Compound & Space group & System & Theory & Remark & Result \\
\hline
BiS$_2$ & C2/c & (110)-oriented surface, from the bulk band edges & ML-r²SCAN & - & valence band maximum below the vacuum level 5.2 eV \\
Cs$_3$In$_2$GaSb$_{12}$ & C2 & - & ML-r²SCAN & without LO-TO splitting & maximum zone-center phonon frequency (no LO-TO splitting) 206 cm^-1 \\